Neither calculated nor measured, every value below is a machine-learned model's estimate of what the named method would find. Some random noise has been added.

Method: surrogate r2SCAN; property: segregation energy (energy change on moving the dopant from inside the semiconductor to its most stable interface site); structure: Ag at an interstitial site at the interface of SiGe3(001) with an overlayer of amorphous Tm0.7Al0.3O0.91N0.39 (remark: an idealized interface; a learned potential made the glass); value: -2.1 eV.
Here the interface segregation energy (referenced to the dopant inside the semiconductor, negative if the best interface site attracts it) for In on the Ge sublattice at the buried interface of NiGa-covered Ge(001) (remark: an idealized interface) is given by surrogate r2SCAN as about -0.8 eV.
The interfacial segregation energy (energy at the preferred interface site, taking the semiconductor interior as zero) for the Ti_i defect at the plane of contact between LaB6 and Si(111) (remark: an idealized interface), according to surrogate r2SCAN, is about -1.2 eV.
Applied to the Cr3Si/SiGe(110) heterointerface hosting interstitial vanadium (remark: an idealized interface), surrogate r2SCAN gives the dopant segregation energy as -3.03 eV.
Density functional theory with surrogate r2SCAN puts the best-site segregation energy (interface minus semiconductor interior) for the Ru interstitial placed at the Zr2Si-on-Ge(111) interface (remark: an idealized interface) at -3.9 eV.
The surrogate r2SCAN prediction for the best-site segregation energy (interface minus semiconductor interior) of the Y3Si5/SiGe(110) interface with Be substituting for Si (remark: an idealized interface) is about -1.39 eV.
